Learned estimates of DFT results for known or invented materials

[ML-r2SCANh] NaLiZn2B2O6 (space group I-42m) (remark: without LO-TO splitting): highest phonon wavenumber at q = 0 (without LO–TO splitting) = 1282 cm-1